Formula  Functional  Remark  Electron barrier from the first layer into the second [eV]
AgNbO3/KTaO3 on SrHf0.25Ti0.75O3(001)  an ML model of a dielectric-dependent hybrid + spin-orbit coupling  this method failed a lab check  0.64
LaxY1−xScO3 (x = 0.5)/BaTixGe1−xO3 (x = 0.25) heterojunction, strained to Ba0.5Pb0.5Zr0.5Ge0.5O3 (001)  an ML model of a dielectric-dependent hybrid + spin-orbit coupling  this method failed a lab check  -3.10
β-AlIn0.25Ga0.75O3/β-Al0.75In0.5Ga0.75O3 on β-Al0.25Ga1.75O3(010)  an ML model of a dielectric-dependent hybrid + spin-orbit coupling  this method failed a lab check  -0.70
β-AlxIn1−xGaO3 (x = 0.5)/β-Ga2O3 heterojunction, strained to β-Al0.75In0.5Ga0.75O3 (001)  an ML model of a dielectric-dependent hybrid + spin-orbit coupling  this method failed a lab check  -0.07